Surrogate-model predictions for possibly hypothetical materials (not first-principles results):

[ML-DFT (r2SCAN)] rhombohedral Hf2La4MgO12Zn (R3m, no. 160), absolute temperature 300 K: κL at 100 nm grain size = 1.95 W m-1 K-1
[ML-DFT (r2SCAN)] rhombohedral SiTe4Y2 (R-3m, no. 166), absolute temperature 300 K: κL at 100 nm grain size = 1.20 W m-1 K-1